Surrogate-model predictions

We ran ML-predicted r2SCAN+rVV10 on a hexagonal Hf(101̄1)/orthorhombic Ag₃Sn(021) junction and found that its work of separation per unit area is 2.9 J/m².

We ran ML-predicted r2SCAN+rVV10 on a tetragonal Mo₃B₂(201)/fcc Ag(100) junction and found that its work of separation per unit area is 2.5 J/m².

We ran ML-predicted r2SCAN+rVV10 on a tetragonal Pd₄Se(001)/tetragonal TiH₂(112) junction and found that its work of separation per unit area is 3.3 J/m².

We ran ML-predicted r2SCAN+rVV10 on an orthorhombic MoP₂(010)/scheelite CaWO₄(001) junction (remark: this method failed a lab check: work of separation) and found that its work of separation per unit area is 0.3 J/m².

When Pnma MoO3(100) on Fm-3m NaH(100) is calculated with ML-predicted r2SCAN+rVV10, the work of separation per unit area is 0.6 J/m².

We ran ML-predicted r2SCAN+rVV10 on R-3m NaScO2(0001) on I41/amd TbVO4(100) and found that its work of separation per unit area is 0.7 J/m².

We ran ML-predicted r2SCAN+rVV10 on I4/m Hf5Te4(100) on Fm-3m CdF2(110) (remark: this method failed a lab check: work of separation) and found that its work of separation per unit area is 1.1 J/m².

When a rhombohedral Y₂C(0001)/cubic Nb₃Pt(111) junction is calculated with ML-predicted r2SCAN+rVV10, the work of separation per unit area is 2.9 J/m².

We ran ML-predicted r2SCAN+rVV10 on a cubic K₂O(110)/tetragonal Cu₂HgGeS₄(110) junction and found that its work of separation per unit area is 1.2 J/m².

When a cubic SrO(100)/cubic Cu₃VS₄(110) junction is calculated with ML-predicted r2SCAN+rVV10, the work of separation per unit area is 0.9 J/m².

We ran ML-predicted r2SCAN+rVV10 on an AuCu3-type TmIn₃(100)/orthorhombic NbB(010) junction and found that its work of separation per unit area is 4 J/m².

When a rhombohedral InF₃(101̄4)/monoclinic InTaO₄(110) junction is calculated with ML-predicted r2SCAN+rVV10, the work of separation per unit area is 2.2 J/m².

We ran ML-predicted r2SCAN+rVV10 on I41/a CaMoO4(001) on Pca21 ZrO2(100) and found that its work of separation per unit area is 2.2 J/m².

When a tetragonal ZrAl₃(001)/tetragonal PbTiO₃(100) junction is calculated with ML-predicted r2SCAN+rVV10 (remark: this method failed a lab check: work of separation), the work of separation per unit area is 2.2 J/m².

When I4/mcm CuAl2(211) on Fm-3m GdSb(100) is calculated with ML-predicted r2SCAN+rVV10, the work of separation per unit area is 1.6 J/m².

We ran ML-predicted r2SCAN+rVV10 on P-3m1 Sm2O2Se(01-11) on I4/mcm SrS2(100) and found that its work of separation per unit area is 0.8 J/m².

We ran ML-predicted r2SCAN+rVV10 on a L12 VRh₃(111)/hexagonal BaAgP(0001) junction (remark: this method failed a lab check: work of separation) and found that its work of separation per unit area is 1 J/m².

When a rhombohedral Ni₃Se₂(101̄1)/rock-salt NdN(100) junction is calculated with ML-predicted r2SCAN+rVV10 (remark: this method failed a lab check: work of separation), the work of separation per unit area is 1.3 J/m².

When Pm-3m CoGa(111) on P-62m Pd2Ge(10-10) is calculated with ML-predicted r2SCAN+rVV10, the work of separation per unit area is 3.5 J/m².

When Im-3m Li(100) on P63/mcm Ti5Si3(10-10) is calculated with ML-predicted r2SCAN+rVV10, the work of separation per unit area is 1.9 J/m².

We ran ML-predicted r2SCAN+rVV10 on a monoclinic TiS₃(001)/rhombohedral RbSmO₂(101̄4) junction and found that its work of separation per unit area is 0.7 J/m².

When Fm-3m PtSn2(111) on Fd-3m LaNi2(111) is calculated with ML-predicted r2SCAN+rVV10, the work of separation per unit area is 1.9 J/m².

We ran ML-predicted r2SCAN+rVV10 on a chalcopyrite AgGaTe₂(101)/orthorhombic CsCuO(110) junction and found that its work of separation per unit area is 0.3 J/m².

We ran ML-predicted r2SCAN+rVV10 on Fd-3m LaRh2(110) on F-43m ZrCoBi(110) (remark: this method failed a lab check: work of separation) and found that its work of separation per unit area is 2.8 J/m².

When a cubic ZrB₁₂(100)/rock-salt ThP(100) junction is calculated with ML-predicted r2SCAN+rVV10, the work of separation per unit area is 2.4 J/m².

We ran ML-predicted r2SCAN+rVV10 on F-43m ZnSe(110) on Pmmm KAuO2(010) and found that its work of separation per unit area is 0.3 J/m².

We ran ML-predicted r2SCAN+rVV10 on a β′-TaRu(101)/cubic C(110) junction (remark: this method failed a lab check: work of separation) and found that its work of separation per unit area is 5.2 J/m².

When a rhombohedral La₄Ti₃O₁₂(0001)/tetragonal AgLaOS(001) junction is calculated with ML-predicted r2SCAN+rVV10, the work of separation per unit area is 1.1 J/m².

When a hexagonal Ti₂GaC(0001)/orthorhombic Ni₂Ge(100) junction is calculated with ML-predicted r2SCAN+rVV10, the work of separation per unit area is 4.1 J/m².

We ran ML-predicted r2SCAN+rVV10 on a tetragonal SnO₂(100)/cubic SiGe(110) junction and found that its work of separation per unit area is 2.4 J/m².

We ran ML-predicted r2SCAN+rVV10 on a tetragonal TaAs(103)/bcc Na(110) junction and found that its work of separation per unit area is 1.2 J/m².

When a rutile IrO₂(110)/cubic PtSn₂(110) junction is calculated with ML-predicted r2SCAN+rVV10, the work of separation per unit area is 1.9 J/m².